Surrogate-model predictions for materials that may not exist (not first-principles results).

Q: What does ML-DFT-r2SCAN give for La3Sn4Ca4 [Immm]?
A: The elastic stiffness C12 is 33 GPa.

Task: estimate the ML-r2SCAN+rVV10 result for SbAsS [P1].
Answer: average acoustic velocity 1.84 km s⁻¹

Q: What does ML-r2SCAN+rVV10 give for Cs₂LaZn₂Ag₂Cl₁₁ [P1̄]?
A: The energy offset between the first and second valence bands is 0.012 eV.

Task: estimate the ML-r2SCAN shifted to the HSE06 gap result for Sr₁₈Cd₂S₁₅O₅ [C2/m].
Answer: threshold energy for direct absorption of 1 per micrometer 3.71 eV

Task: estimate the ML-r2SCAN+rVV10 result for Li2CdBr4 [Pnma] (at 300 K).
Answer: anharmonic phonon line width in % of frequency (heat-capacity-weighted average) 7.79

Q: What does ML-DFT-r2SCAN give for MgBe₃O₄ [I4̄2m] (temperature: 300 K)?
A: The phonon thermal conductivity for a grain size of 100 nm is 27.5 W/(m K).

Q: What does ML-r2SCAN shifted to the HSE06 gap give for RbCaAsO4 [P31c]?
A: The threshold energy for direct absorption of 10 per micrometer is 7.02 eV.

Q: What does ML-DFT-r2SCAN give for NdCo₂Rh₃ [P6/mmm] (remark: 4f moments left out)?
A: The spin polarisation at the Fermi level is -45 %.